These calculated values have been blurred a little, so none is exact.

According to approximate DFT-r2SCAN, the (+/0) level relative to the valence band maximum for Se_Si–F_i in elemental silicon equals 1.00 eV.
Approximate r²SCAN (VASP, relaxed) puts the segregation energy E_seg from the bulk for a-Ni0.50Si0.50/Si interface model 4 with B_Si in plane 3 (site 1, 4 Si in the first shell) at about -0.22 eV.
Approximate DFT-HSE06 puts the ΔE_m for 3D migration for Ge migration by the vacancy mechanism in GaSb (F-43m, zinc-blende, on Ga's site, paired with a vacancy of Ga, charge -2) at 2.24 eV.
For the valence band offset (film relative to the substrate) of cubic BeSe(110) on top of tetragonal SrWO4(001), approximate r²SCAN+rVV10 with HSE06 band edges yields 3.7 eV.
The predicted ideal work of separation with unrelaxed surfaces for the crystalline Ti3Os–amorphous HfO2 interface, with 4.5 O/nm² at the interface (remark: a learned potential made the glass), using approximate DFT-r2SCAN, is about 3.64 J/m².
Note that the approximate r²SCAN with HSE06 band edges Schottky barrier height for holes for the crystalline Ti3Mo–amorphous HfO2 interface, with 4.5 O/nm² at the interface (remark: a learned potential made the glass; doubtful) is about 4.60 eV.
According to approximate DFT-HSE06, the binding energy of the complex (neutral pair from neutral constituents, positive if bound) for Y on Ti's site next to Y on Ti's site in anatase TiO2 (I41/amd) equals 0.61 eV.
Result for monolayer α-In2Se3 (tetrahedral In down) supported on Ru(10-11) (remark: the sheet didn't stay whole), approximate r²SCAN+rVV10 level, work of separation without relaxation: about 3.69 J/m².
Our approximate DFT-HSE06 estimate of the ΔE_m for migration in the (0 0 1) plane for interstitial Zn (Zn_i) diffusion in 4H-carborundum (q=+2) is 0.8 eV.
Next is Al incorporated on Ge or Si sites at the boundary between the Si0.75Ge0.25 layer and the underlying Si(110) (1.19×10¹⁴ atoms/cm²) (remark: the alloy is an ordered stand-in), where approximate DFT-HSE06 puts the E_seg (from bulk Si) at -0.18 eV.
The short answer is that the approximate DFT-r2SCAN (2+/0) level relative to the valence band maximum for N on O's site next to Y on La's site in hexagonal La2O3 (P-3m1) (remark: the host may rearrange around N_O–Y_La(+2)) is 0.87 eV.
At the approximate DFT-r2SCAN level, the upper-bound estimate of the (0 0 1) in-plane migration energy barrier for Al migration by the interstitial mechanism in InGaZnO4 (P2/m, ordered crystalline, charge +3) (remark: r2SCAN's barrier changed by +0.46 eV from the smaller supercell to the larger, so it may not be converged in the cell's size; In r2SCAN a form with the displaced host atom further from the guest, or the host further rearranged, lies up to 0.2 eV below the lowest compact form) is about 2.07 eV.
If approximate DFT-HSE06 is used for Fe substituting for Ga or In at the In0.5Ga0.5As/InP(001) interface (1.43×10¹⁴ atoms/cm²), the resulting ΔE vs. main interface site (In site, InP atomic layer 1) is about 0.0 eV.
Next is the GaSb/Hg0.3125Cd0.6875Se heterojunction (substrate: GaSb(110)) (remark: this method failed a lab check: barrier for electrons), where approximate HSE06 with spin–orbit coupling puts the conduction band offset (second layer relative to the first layer) at -1.0 eV.
Note on F_i–H_i in quartz (silicon(IV) oxide) (P3221): (+/0) level's depth below the conduction band minimum with approximate DFT-HSE06 is 7.36 eV.
Next is hexagonal CdSe(10-10) on top of rhombohedral Sb2TeSe2(0001), where approximate r²SCAN+rVV10 with HSE06 band edges puts the valence band offset (film relative to the substrate) at -0.62 eV.
